Predictions of a model fitted to DFT for known or invented materials (not calculations):

the GaN(0001)–Ni₂B interface was studied in ML-r2SCAN with HSE06 band edges (remark: this method failed a lab check), where its electron barrier equals 1.27 eV.
Ru2P on AlN(000-1) was studied in ML-r2SCAN with HSE06 band edges (remark: this method failed a lab check), where its electron barrier equals 2.57 eV.
the N-terminated diamond(100)–NiSi₂ interface was studied in ML-r2SCAN with HSE06 band edges (remark: this method failed a lab check), where its electron barrier equals 3.22 eV.
the F-terminated diamond(100)–YZn interface was studied in ML-r2SCAN with HSE06 band edges (remark: this method failed a lab check), where its electron barrier equals 0.40 eV.
the GaN(10-10)–NbCo₂ interface was studied in ML-r2SCAN with HSE06 band edges (remark: this method failed a lab check), where its electron barrier equals 0.92 eV.
Within ML-r2SCAN with HSE06 band edges, the ZnO(0001)–CaSi interface (remark: this method failed a lab check) is found to have an electron barrier of -0.77 eV.
Within ML-r2SCAN with HSE06 band edges, the ZnO(10-10)–IrGe interface (remark: this method failed a lab check) is found to have an electron barrier of 0.01 eV.
MgCu2 on α-Ga2O3(0001) was studied in ML-r2SCAN with HSE06 band edges (remark: this method failed a lab check), where its electron barrier equals 0.26 eV.